Estimates for ideal, clean interfaces

- P-3m1 Ta2C(0001) on Fm-3m Pd(110): ML-estimated r2SCAN+rVV10 separation work 5.4 J/m2
- CaHI(001)/BiInO3(010): ML-estimated r2SCAN+rVV10 separation work 0.3 J/m2
- LaTe(100)/cubic La(111): ML-estimated r2SCAN+rVV10 separation work 1.2 J/m2
- Pm-3m TiRu(111) on I-4 Ni3P(110): ML-estimated r2SCAN+rVV10 separation work 3.9 J/m2
- Pm-3m PrHg(100) on Pnma GeSe(001): ML-estimated r2SCAN+rVV10 (remark: this method failed a lab check: work of separation) separation work 2.7 J/m2
- Au(110)/Sr2B2O5(001): ML-estimated r2SCAN+rVV10 (remark: this method failed a lab check: work of separation) separation work 0.7 J/m2
- AuZn(100)/Fe3Al(100): ML-estimated r2SCAN+rVV10 separation work 3.3 J/m2
- P-4m2 AlInAs2(100) [zincblende (110)] on Fm-3m GeTe(110): ML-estimated r2SCAN+rVV10 separation work 0.9 J/m2
- Zr(0001)/ZrC(100): ML-estimated r2SCAN+rVV10 separation work 3 J/m2
- Sn(110)/orthorhombic perovskite BaTiO3(010): ML-estimated r2SCAN+rVV10 (remark: this method failed a lab check: work of separation) separation work 0.7 J/m2
- Hf2Si(101)/BiGaO3(100): ML-estimated r2SCAN+rVV10 (remark: this method failed a lab check: work of separation) separation work 3 J/m2
- LaMg(110)/LaTaO4(001): ML-estimated r2SCAN+rVV10 (remark: this method failed a lab check: work of separation) separation work 1.6 J/m2
- Sr(001)/Ta-terminated TaN(0001) (ε-TaN structure): ML-estimated r2SCAN+rVV10 (remark: this method has passed no lab check, and failed one on pairs that react) ideal work of separation (W_sep) 2.6 J/m2
- Fm-3m Pb(100) on P4/nmm AcOBr(001): ML-estimated r2SCAN+rVV10 (remark: this method failed a lab check: work of separation) separation work 0.2 J/m2
- C2/m SrBi2O4(100) on Pmn21 Cu2ZnSiS4(010): ML-estimated r2SCAN+rVV10 separation work 0.3 J/m2
- Fd-3m LiGa(111) on P-3c1 Mg4Nb2O9(0001): ML-estimated r2SCAN+rVV10 (remark: this method failed a lab check: work of separation) separation work 1.4 J/m2
- Ca(001)/B-terminated ReB2(0001) (rhenium diboride structure): ML-estimated r2SCAN+rVV10 (remark: this method has passed no lab check, and failed one on pairs that react) ideal work of separation (W_sep) 2.7 J/m2
- Cmcm TaB(010) on Cmcm YSi(010): ML-estimated r2SCAN+rVV10 separation work 2.8 J/m2
- TiIr3(110)/CaZrO3(100): ML-estimated r2SCAN+rVV10 (remark: this method failed a lab check: work of separation) separation work 2.6 J/m2
- LaH2(111)/Rb2Se3(110): ML-estimated r2SCAN+rVV10 (remark: this method failed a lab check: work of separation) separation work 1.5 J/m2
- β-Co(110)/BaNbO3(110): ML-estimated r2SCAN+rVV10 separation work 2 J/m2
- BiSe2(100)/RbBr(110): ML-estimated r2SCAN+rVV10 separation work 0.4 J/m2
- TaB2(10-11)/NdMg2(110): ML-estimated r2SCAN+rVV10 separation work 2.6 J/m2
- Cu3Ge(001)/Li2S(111): ML-estimated r2SCAN+rVV10 (remark: this method failed a lab check: work of separation) separation work 0.6 J/m2